Estimates for ideal, clean interfaces

Q: What does ML-r²SCAN+rVV10 give for I4/mcm Ta2Ni(101) on P4/mbm V3B2(100)?
A: The work of separation is 5.63 J/m².